Surrogate-model predictions

ferroelectric orthorhombic HfO$_2$, defect pair of an Y-on-Hf substitution and interstitial N by ML-predicted HSE06 => binding energy (Fermi level at the host's own trapped hole's level, positive = bound) -0.11 eV